Estimates, from a fitted model

Table. ML-estimated modulus of rigidity [GPa].
Mo5SiP2 is 118
Mg0.9Zn0.1Se is 34.5
Rb4PtBr4Cl2 is 6.8
BaGeN2 (space group #33) is 48.4
Zr1.08Nb0.9Mn0.1Cr3.92 is 66
Nb0.1Ta0.9C0.98 is 221
Ba0.92Ni4Sb1.68Sn10.32 is 38.8
BaFe(GeO3)2 is 38.6